| crystal | space group | system | method | remark | result |
|---|---|---|---|---|---|
| 1L WSSe (Se side down) on a nickel ditelluride electrode | - | - | ML-r2SCAN+rVV10 | - | unrelaxed work of separation W_sep 0.3 J m⁻² |
| CaPdF6(01-12)/hexagonal molybdenum disulfide (0001) stack | - | - | ML-r2SCAN+rVV10 with HSE06 band edges | - | valence-band edge of the film above that of the substrate -3.7 eV |
| glassy Si0.382N0.618:H (32 at.% H, density 2.274 g/cm³) | - | - | ML-r2SCAN+rVV10 | a learned potential made the glass | E_form -0.8 eV per atom |
| Ba2Ag2ThSe5 (barium silver thorium selenide) | C2/m, #12 | - | ML-r2SCAN+rVV10 | - | estimated band-gap energy 1.3 eV |
| InxGa1−xAs (x = 0.75)–Hg0.25Zn0.5Cd0.25Se heterointerface, strained to AlAs0.55Sb0.45 (001) | - | - | ML-HSE06 + SOC | this method failed a lab check | valence-band edge of the first layer above that of the second layer 0.7 eV |
| Co3ScO6 | C2/m | (010) surface | ML-r2SCAN | - | surface energy σ 1.8 J m⁻² |
| RbHfReN4 (rubidium hafnium rhenium nitride) | R-3m, #166 | (0001)-oriented surface | ML-r2SCAN | - | surface energy σ 0.2 J m⁻² |
| Cu2BeSnSe4 (copper beryllium tin selenide) | I-42m, #121 | - | ML-HSE06 with spin-orbit coupling where it matters, averaged at 300 K, over all directions | - | HSE06 mean hole effective mass m_h* 0.6 m_e |
| SrMgO2 (strontium magnesium oxide) | Cmcm, #63 | (130)-oriented surface, from the bulk band edges | ML-r2SCAN | - | ionization potential 4.2 eV |
| glassy silicon indium lutetium oxide (In/(Si+In+Lu) = 0.26, Lu/(Si+In+Lu) = 0.21) | - | - | ML-r2SCAN | a learned potential made the glass | ε_s 9 |
| TiPtGe(100) on lead selenide (100) | - | - | ML-r2SCAN+rVV10 | this method failed a lab check | ideal work of separation 1.6 J m⁻² |
| KBrO3 | R3m, #160 | - | ML-HSE06 | - | electronic contribution to the dielectric constant 2.7 |